Estimated by a model fitted to DFT

Compound  Theory  Remark  Work of separation [J m⁻²]
rhodium(001) coating on dititanium nitride (110)  ML-predicted r2SCAN+rVV10  this method has passed no lab check, and failed one on pairs that react  4.89
film of Ni$_3$Sn$_4$(001) on VRh$_3$(110)  ML-predicted r2SCAN+rVV10  -  3.62
film of ditantalum nitride (0001) on LuIr$_2$(111)  ML-predicted r2SCAN+rVV10  -  6.44
platinum(111) coating on VSi-terminated trivanadium silicide (001)  ML-predicted r2SCAN+rVV10  this method has passed no lab check, and failed one on pairs that react  5.39
Fd-3m LaRu2(100) on I-42d ZnGeP2(100)  ML-predicted r2SCAN+rVV10  this method failed a lab check: work of separation  3.01
film of trinickel diselenide (11$\bar{2}$0) on cesium chloride (110)  ML-predicted r2SCAN+rVV10  this method failed a lab check: work of separation  0.96
film of CoPt(001) on Cu$_3$Sn(100)  ML-predicted r2SCAN+rVV10  -  3.46
film of Ti$_2$GaC(0001) on YIr$_2$(110)  ML-predicted r2SCAN+rVV10  -  4.92
film of PdGa(110) on ScPd$_3$(110)  ML-predicted r2SCAN+rVV10  -  3.77
film of BaPd(010) on LuMg(111)  ML-predicted r2SCAN+rVV10  -  1.56
lithium(110) coating on yttrium disilicate (111)  ML-predicted r2SCAN+rVV10  this method failed a lab check: a work of adhesion's change between two substrates  1.28
cobalt aluminide (110) coating on titanium monoboride (101)  ML-predicted r2SCAN+rVV10  this method has passed no lab check, and failed one on pairs that react  3.44